# Machine-learning estimates for possibly hypothetical materials

crystal  symmetry  method  predicted band gap [eV]
Ba$_{7}$HgTe$_{7}$  P4/nmm  ML-r²SCANh  1.87